Estimates, from a fitted model

# ML-estimated band gap energy [electron-volts]; ML-estimated average atomic volume [Å³]; ML-estimated incompressibility [GPa]; ML-estimated room-temperature thermal conductivity [W/mK]; ML-estimated θ_D [K]
La₀.₀₄Y₀.₉₆SbPd: 0.23, 23, 93, 1.9, 280
CrI₂B₂O₁₁: 2.45, 13.3, 29.5, 1.9, 310
C4.75Na0.25H6O7Y: 5.12, 10.0, 26.6, 2.1, 360
Cd₀.₃Mg₀.₇GeAs₂: 1.27, 24, 65, 3.5, 280
RbPrTe₁.₈₅Se₀.₁₅: 2.09, 39, 27.7, 1.2, 170
PbTi₀.₈₅Sn₀.₁₅Se₃: 0.65, 25, 34.9, 0.57, 180
NaSbSe₁.₉S₀.₁: 1.38, 27, 23.9, 0.71, 180
Zn₄P₃: 1.26, 18.5, 73, 3.4, 340
BaScAgS3: 2.24, 22, 60, 1.1, 280
Ba4In5CuSe12: 1.70, 29, 36.5, 0.58, 200
LiScHfS₄: 2.16, 21, 64, 2.0, 300
In₀.₀₀₂Te₀.₀₀₃Sn₀.₉₉₉Se₀.₉₉₉: 0.87, 27, 32.9, 1.5, 190
Mg₀.₉₄Cd₀.₀₆O: 6.47, 9.6, 157, 12, 830
GdSCl: 3.41, 24, 61, 1.4, 250
FeCrAsS₅: 0.89, 19.8, 42.2, 2.1, 310
BaLi₄Sn₃S₉: 2.66, 22, 34.1, 1.1, 270
PbO0.998I0.002: 2.25, 19.8, 22.7, 3.3, 160
CaZnGeS₄: 3.22, 22, 44.9, 1.6, 300
Ba0.5Sr0.5S: 3.96, 30, 49.3, 3.7, 270
Zn₀.₉Ga₀.₁P₀.₀₅S₀.₉₅: 3.17, 19.9, 76, 5.5, 350
LiTa3Se2O12: 4.19, 13.5, 70, 2.0, 340
KEuAg6GeS7: 1.48, 22, 46.0, 0.39, 180
BaMnGe2O6: 3.19, 14.2, 84, 2.4, 370
Mo₀.₆₇Si₀.₃₃O₁.₄₄Se₀.₅₆ (#187): 1.84, 14.8, 73, 7.1, 360